Estimated by a model fitted to DFT

1. TiCoSb (110) [F-43m] on a BeSe (110) [F-43m] substrate: ML-estimated r²SCAN+rVV10 work of interfacial separation 0.95 J/m²
2. film of Ga (010) on ZrO2 (111) (baddeleyite type): ML-estimated r²SCAN+rVV10 (remark: this method failed a lab check: a work of adhesion's change between two substrates) work of separation (WoS) 0.69 J/m²
3. LiTl (111) [Pm-3m] on a Nb4AlC3 (0001) [P6_3/mmc] substrate: ML-estimated r²SCAN+rVV10 work of interfacial separation 2.47 J/m²
4. Pd (111) [Fm-3m] on a Hf3Si2 (110) [P4/mbm] substrate: ML-estimated r²SCAN+rVV10 work of interfacial separation 5.46 J/m²